Estimates, from a fitted model

Input parameters for Sn2O3: ML-estimated ionization energy = 6.6 eV